These calculated values have been blurred a little, so none is exact.

Approximate r2SCAN+rVV10 with HSE06 band edges | monolayer α-In2Se3 (octahedral In down) on Ru(11-20) (remark: the sheet didn't stay whole; this method failed a lab check: a barrier's change between two contacts, against spectra) | hole barrier | 1.76 eV
In the case of V_Ta-mediated Cu_Ta diffusion in cubic Ta (Im-3m, no. 229, bcc), the activation energy of diffusion from approximate DFT-r2SCAN is about 3.36 eV.
With exchange and correlation described by approximate r2SCAN with HSE06 band edges, the electron barrier for NbGa3 on O-terminated diamond(001) (remark: this method failed its lab check) is about 2.86 eV.
For the conduction band offset (Si0.5Ge0.5 less Si) of the interface of Si0.5Ge0.5 grown on (001) silicon (remark: the alloy is an ordered stand-in), approximate DFT-HSE06 yields 0.0 eV.
At the approximate r2SCAN with hybrid band edges level, the hole barrier for a SiGe3 channel with a Hf0.9Mg0.1O1.9 dielectric (remark: a learned potential made the glass; this method failed its lab check) is about 2.69 eV.
For reference, the approximate DFT-r2SCAN lowest energy found relative to the nearest pair (charge +2, 3.92 Å apart) for the silicon–fluorine complex (Si_Ga–F_O) in monoclinic InGaZnO4 (P2/m, no. 10, an ordered alloy) is about 0.20 eV.
